Estimates, from a fitted model

SrLiDySe3's ML-estimated direct bandgap is 3.15 eV.